Estimated by a model fitted to DFT

With estimated r2SCAN+rVV10, we obtain for WB (001)/Mg (0001) a work per unit area to separate the interface into two free surfaces of 2.52 J/m2.